Estimated by a model fitted to DFT

formula  theory  remark  result
Fm-3m NbN(100) on Fm-3m NaH(100)  ML-r²SCAN+rVV10  this method failed a lab check: work of separation  ideal work of separation (W_sep) 0.73 J m-2
Ama2 Sr2GeSe4(010) on Fd-3m MgSc2S4(110)  ML-r²SCAN+rVV10  -  ideal work of separation (W_sep) 1.02 J m-2
Nb(110) on top of SrF2(110)  ML-r²SCAN+rVV10  this method failed a lab check: a work of adhesion's change between two substrates  separation work 0.67 J m-2
LaB6(111)/Cr(100)  ML-r²SCAN+rVV10  -  ideal work of separation (W_sep) 2.22 J m-2
Ti(10-10)/ScPO4(110)  ML-r²SCAN+rVV10  this method failed a lab check: work of separation  ideal work of separation (W_sep) 1.97 J m-2
Ni2In3(01-11)/WTe2(001)  ML-r²SCAN+rVV10  -  ideal work of separation (W_sep) 0.76 J m-2
Zr3Ge(100)/NdHg(110)  ML-r²SCAN+rVV10  -  ideal work of separation (W_sep) 2.48 J m-2
YCo5(0001)/Sn(110)  ML-r²SCAN+rVV10  -  ideal work of separation (W_sep) 2.99 J m-2
Al(001) on top of α-cristobalite-type SiO2(111)  ML-r²SCAN+rVV10  this method failed a lab check: a work of adhesion's change between two substrates  separation work 0.74 J m-2
Er(10-10)/Si(111)  ML-r²SCAN+rVV10  this method failed a lab check: work of separation  ideal work of separation (W_sep) 3.19 J m-2
Cr(110)/Sc2Te3(001)  ML-r²SCAN+rVV10  this method failed a lab check: work of separation  ideal work of separation (W_sep) 1.59 J m-2
Ir(100)/As(0001)  ML-r²SCAN+rVV10  -  ideal work of separation (W_sep) 2.77 J m-2
TiO(201)/Sc2C(01-11)  ML-r²SCAN+rVV10  -  ideal work of separation (W_sep) 2.01 J m-2
ThN(100)/IrGe(001)  ML-r²SCAN+rVV10  -  ideal work of separation (W_sep) 2.71 J m-2
Ca(110)/NiAl(110)  ML-r²SCAN+rVV10  -  ideal work of separation (W_sep) 1.8 J m-2
Nb5Te4(100)/Sb2Te(0001)  ML-r²SCAN+rVV10  -  ideal work of separation (W_sep) 0.22 J m-2